amorphous zirconium titanium tantalum oxide (Ti/(Zr+Ti+Ta) = 0.44, Ta/(Zr+Ti+Ta) = 0.06) / ML-r2SCAN+rVV10 (remark: a learned potential made the glass) / mass per unit volume: 5.1 g cm⁻³
a-Se-Sb-Ge (31 at.% Sb and 10 at.% Ge, balance Se) / ML-r2SCAN+rVV10 (remark: a learned potential made the glass) / mass per unit volume: 5.0 g cm⁻³
amorphous Ni40Fe22Si27B11 / ML-DFT (r2SCAN) (remark: a learned potential made the glass) / mass per unit volume: 6.9 g cm⁻³
amorphous In-doped Al2O3 (24 cation % In) / ML-r2SCAN+rVV10 (remark: a learned potential made the glass) / mass per unit volume: 4.2 g cm⁻³
amorphous In47Hf27Al26 oxide / ML-r2SCAN+rVV10 (remark: a learned potential made the glass) / mass per unit volume: 6.8 g cm⁻³
amorphous Ga48In35Mg17 oxide / ML-r2SCAN+rVV10 (remark: a learned potential made the glass) / mass per unit volume: 5.6 g cm⁻³
amorphous lanthanum tellurium titanium oxide (Te/(La+Te+Ti) = 0.44, Ti/(La+Te+Ti) = 0.1) / ML-r2SCAN+rVV10 (remark: a learned potential made the glass) / mass per unit volume: 5.6 g cm⁻³
amorphous La56Ba23Hf21 oxynitride with 26% N / ML-r2SCAN+rVV10 (remark: a learned potential made the glass) / mass per unit volume: 6.5 g cm⁻³
a-InBON (38 at.% In, 8.3 at.% B, 22 at.% O and 31.7 at.% N) / ML-r2SCAN+rVV10 (remark: a learned potential made the glass) / mass per unit volume: 6.3 g cm⁻³
a-SiLaBON (20.8 at.% Si, 12.5 at.% La, 8.3 at.% B, 29.2 at.% O and 29.2 at.% N) / ML-r2SCAN+rVV10 (remark: a learned potential made the glass) / mass per unit volume: 4.1 g cm⁻³
amorphous tin zirconium indium phosphorus oxide (Zr/(Sn+Zr+In+P) = 0.27, In/(Sn+Zr+In+P) = 0.13, P/(Sn+Zr+In+P) = 0.05) / ML-r2SCAN+rVV10 (remark: a learned potential made the glass) / mass per unit volume: 6.1 g cm⁻³
a-Se-Ti-Nb-Sb (33 at.% Ti, 28 at.% Nb and 4 at.% Sb, balance Se) / ML-r2SCAN+rVV10 (remark: a learned potential made the glass) / mass per unit volume: 6.0 g cm⁻³
amorphous B50Ti30In20 oxide / ML-r2SCAN+rVV10 (remark: a learned potential made the glass) / mass per unit volume: 3.7 g cm⁻³
a-SiZrON (28.8 at.% Si, 5.1 at.% Zr, 62.8 at.% O and 3.3 at.% N) / ML-r2SCAN+rVV10 (remark: a learned potential made the glass) / mass per unit volume: 2.6 g cm⁻³
a-AlLaHfYON (29.7 at.% Al, 7.4 at.% La, 3.5 at.% Hf, 3.1 at.% Y, 34.3 at.% O and 22 at.% N) / ML-r2SCAN+rVV10 (remark: a learned potential made the glass) / mass per unit volume: 4.6 g cm⁻³
amorphous lanthanum hafnium titanium oxide (Hf/(La+Hf+Ti) = 0.34, Ti/(La+Hf+Ti) = 0.16) / ML-r2SCAN+rVV10 (remark: a learned potential made the glass) / mass per unit volume: 6.9 g cm⁻³